These calculated values have been blurred a little, so none is exact

| formula | case | functional | remark | binding energy (positive if they attract) (B_Ge(-1) + P_Si(+1) → B_Ge–P_Si(0)) [eV] |
|---|---|---|---|---|
| SiGe, ordered as zinc blende (the real alloy is random) | B on Ge's site next to P on Si's site | approximate HSE06 | P_Si(+1) can rearrange into a lower defect | 0.07 |